Machine-learning estimates for known or invented materials:

## MgBa4O10 (P-1), (011) surface, from the bulk band edges
ML-r²SCAN+U results
valence band maximum below the vacuum level: 3.90 eV

## ScFeLaMgO6 (Pc, #7)
ML-r²SCAN+U and HSE06 results
total (electronic + ionic) dielectric constant: 26.3

## hexagonal AuSn(10-11)/trigonal HfS2(0001) stack
ML-r²SCAN+rVV10 with HSE06 band edges results
remark: this method failed a lab check
electron barrier height: 0.26 eV

## PtTi9O20 (I-4)
ML-r²SCAN results
remark: without LO-TO splitting
highest phonon wavenumber at q = 0 (without LO–TO splitting): 840 1/cm

## Cd2CaSrF12 (P-1, #2)
ML-HSE06 results
predicted electronic band gap: 1.91 eV

## TiAl2/Si(111) metal-semiconductor junction, with segregated Ca
ML-r²SCAN results
interfacial energy γ: 0.74 J m-2

## MoO2Cl2 (Cmc2_1, #36), Cl_i migration, ion charge: 1, path: the easiest
ML-r²SCAN on a learned potential's paths results
migration barrier: 0.57 eV

## P42/mnm MoO2(001) on P42/mbc PdSe(001)
ML-r²SCAN+rVV10 with HSE06 band edges results
remark: this method failed a lab check
electron barrier height: 0.17 eV